GdYScSbO7 (#74) was studied in ML-DFT (r2SCAN), where its hole mass equals 1.43 m_e.

Sr3N on amorphous HfO2 was studied in ML-DFT (r2SCAN) (remark: a learned potential made the glass; this method failed a lab check), where its effective work function equals 3.26 eV.

Within ML-r2SCAN on a learned potential's paths, Gd diffusing interstitially in Gd2MoO6 (#19) (ion charge: 3, path: the easiest) is found to have a migration barrier of 0.57 eV.

Rh(001) on Pt-ended PtCoO2(0001) (delafossite structure) was studied in ML-r2SCAN+rVV10 (remark: this method failed a lab check), where its work of separation equals 5.76 J/m².

Within ML-DD-RSH-CAM, Zr on Tb's site in TbPO4 (I41/amd) (remark: further charges may be stable; 4f levels left out) is found to have a transition level above valence band (0/-1) of 8.91 eV.

Within ML-r2SCAN+rVV10, the (031) surface of Rb7BaSbTe3 (Immm) (from the bulk band edges) is found to have an ionization potential of 2.31 eV.

K2ThP2S7 (#14) was studied in ML-r2SCAN+rVV10, where its predicted band gap equals 2.89 eV.

Within ML-r2SCAN+rVV10 with HSE06 band edges, the Co2MnSi(110) [Fm-3m]/Ba4Sb2O(101) [I4/mmm] contact (remark: this method failed a lab check) is found to have an electron barrier of 0.20 eV.

Within ML-DFT (r2SCAN), a dilute Mg solute in Zr (P63/mmc) is found to have a heat of solution from its element of 0.23 eV.

Ca2PN3 (#64) was studied in ML-DFT (r2SCAN), where its mean electron effective mass equals 0.75 electron masses.

Within ML-r2SCAN with HSE06's shift, amorphous Si72Ge19Hf9 oxide (remark: a learned potential made the glass; this method failed a lab check) is found to have a predicted Tauc gap of 6.14 eV.

Within ML-r2SCAN+rVV10, ordered Rb2LiBa0.4Ca0.6Br5 (#4) is found to have a hole mass of 8.0 m_e.

C14H11ErN2O11 (#2) (absolute temperature 300 K) was studied in ML-r2SCAN+rVV10, where its isotopically pure lattice thermal conductivity equals 1.75 W/(m K).

Within ML-r2SCAN+rVV10 with HSE06 band edges, the carbon(0001) [P63/mmc]/alumina(100) [C2/m] contact (remark: this method failed a lab check) is found to have an electron barrier of 3.05 eV.

AlAs1−xPx (x = 0.875)/silicon, (001) orientation, at the in-plane lattice constant of Si was studied in ML-HSE06 with spin–orbit coupling (remark: this method failed a lab check), where its hole barrier from the first layer into the second equals -0.58 eV.

Within ML-r2SCAN+rVV10, Y2CuInS4 (P3) is found to have a mean electron effective mass of 0.72 electron masses.

Within ML-DFT (r2SCAN), Ba3Sr2Ca4Ni3Si6O24 (#143) is found to have a hole mass of 15.8 m_e.

Within an ML model of the study of a defect (r2SCAN, against HSE06's band edges), S_i in Zr2ON2 (#12) (remark: further charges may be stable) is found to have a defect's formation energy in mid-gap, under the growth that favours it of 4.74 eV.

ZrMoAl6 (#123) was studied in ML-DFT (r2SCAN), where its plasma frequency equals 2.51 eV.

Within ML-r2SCAN+rVV10 with HSE06 band edges, R-3m CdCl2(0001) on Pnma YCuS2(001), fit 2 is found to have a valence offset (film less substrate) of -2.85 eV.

N_O in Al2GeO4F2 (#62) was studied in ML-r2SCAN with HSE06 band edges (remark: further charges may be stable), where its transition level above valence band (0/-1) equals 3.38 eV.

Within ML-hybrid DFT (HSE06), C24H22CuN4O4 (#2) is found to have a predicted band gap of 3.45 eV.

Within an ML model of a dielectric-dependent hybrid with spin–orbit coupling, SrZr0.5Sn0.5O3/K0.5Na0.5Ta0.25Nb0.75O3 on PrScO3(001) (remark: this method failed a lab check) is found to have a hole barrier from the first layer into the second of -0.74 eV.

H_i in zirconium tungstate (#198) was studied in ML-hybrid DFT (HSE06) (remark: further charges may be stable), where its transition level above valence band (+1/0) equals 4.02 eV.